A fitted model's guesses for known or invented materials (not calculations).

Sn2NpF8 (C2/m) by ML-r2SCAN+rVV10 -> effective hole mass for density of states calculations 5.4 m_0
CaZn(TeO3)2 (C2/c) by ML-r2SCAN+rVV10 -> effective hole mass for density of states calculations 6.5 m_0
InYNa2Br6 (R3) by ML-r2SCAN+rVV10 -> effective hole mass for density of states calculations 4.4 m_0
K6CaBr8 (Fm-3m) by ML-r2SCAN+rVV10 -> effective hole mass for density of states calculations 11.0 m_0
ZrHf7H8Se8Br8 (R-3c) by ML-r2SCAN+rVV10 -> effective hole mass for density of states calculations 2.53 m_0
C12H32S2La4 (P-1) by ML-r2SCAN+rVV10 -> effective hole mass for density of states calculations 6.1 m_0
AgScCa2S4 (P2/m) by ML-r2SCAN -> effective hole mass for density of states calculations 0.97 m_0
C6H11Cl2O4P (C2221) by ML-r2SCAN+rVV10 -> effective hole mass for density of states calculations 11.4 m_0
Lu3LiNa2Se6 (C2/m) by ML-r2SCAN+rVV10 -> effective hole mass for density of states calculations 1.39 m_0
Na9Np2P7W7O49 (P42/m) by ML-r2SCAN -> effective hole mass for density of states calculations 15.0 m_0
C32H16Br2GeAs8 (P-1) by ML-r2SCAN+rVV10 -> effective hole mass for density of states calculations 4.9 m_0
SnGaAsO4 (Pnma) by ML-r2SCAN+rVV10 -> effective hole mass for density of states calculations 2.79 m_0
LiAg5F6 (C2/m) by ML-r2SCAN -> effective hole mass for density of states calculations 7.6 m_0
FeAgCeBaO5 (P4mm) by ML-r2SCAN+U -> effective hole mass for density of states calculations 3.84 m_0
VNa2RbSe4 (I-42m) by ML-r2SCAN+rVV10 -> effective hole mass for density of states calculations 2.81 m_0
silver plumbite (Ag2PbO2) (C2/c) by ML-r2SCAN -> effective hole mass for density of states calculations 1.87 m_0
Ca2Al2VCrF16 (P-1) by ML-r2SCAN+U -> effective hole mass for density of states calculations 20.4 m_0
Pd3SnO8 (R-3m) by ML-r2SCAN -> effective hole mass for density of states calculations 11.4 m_0
cesium tetrafluoromanganate(II) (Cs2MnF4) (Pnma) by ML-r2SCAN+rVV10 -> effective hole mass for density of states calculations 23.9 m_0
Ag3P4 (I-43d) by ML-r2SCAN+rVV10 -> effective hole mass for density of states calculations 2.63 m_0
ordered Mg0.6Cd0.4S (I-4m2) by ML-r2SCAN -> effective hole mass for density of states calculations 2.84 m_0
AlAgYCl6 (C2) by ML-r2SCAN+rVV10 -> effective hole mass for density of states calculations 5.9 m_0
BaSeVO5 (C2/c) by ML-r2SCAN+U -> effective hole mass for density of states calculations 6.2 m_0
AlNiIO6 (P42nm) by ML-r2SCAN -> effective hole mass for density of states calculations 16.6 m_0